Surrogate-model predictions

Within ML-predicted HSE06, Co interstitial, q = +1 in SiC (3C) is found to have a kinetic barrier to long-range diffusion of 2.81 eV.

Within ML-r2SCAN, F(i) in charge state -1 in bixbyite Sc2O3 is found to have a migration barrier of 1.57 eV.

Within estimated HSE06, the 1NN complex of Ag substituting for Si with Ge at a site normally held by Si in c-Si (remark: shallow levels aren't counted) is found to have a transition level above valence band (0/-1) of 0.79 eV.

Within surrogate HSE06, a single Al atom replacing Mo in the first coordination shell of Ba on the Mo sublattice in molybdenite (MoS2) in P63/mmc is found to have an association energy for Al_Mo(-1) + Ba_Mo(-1) → Al_Mo–Ba_Mo(-2) of 1.08 eV.

C on O's site next to interstitial Mn in β-Ga2O3 in C2/m was studied in surrogate HSE06, where its fixed-charge binding energy for C_O(+4) + Mn_i(+3) → C_O–Mn_i(+7) equals -2.53 eV.

Within estimated HSE06, Mg occupying one Al site and substitutional P on the N site side by side in wurtzite AlN is found to have a binding energy (positive if they attract) (Mg_Al(0) + P_N(+3) + h⁺ → Mg_Al–P_N(+4)) of 2.75 eV.

The +1 state of interstitially diffusing Sb in rock-salt MgO was studied in ML-estimated HSE06, where its migration energy equals 0.8 eV.

Germanium migration by the interstitial mechanism in SnO2 in P42/mnm (rutile, charge +4) was studied in ML-estimated r2SCAN, where its rate-limiting migration barrier equals 0.71 eV.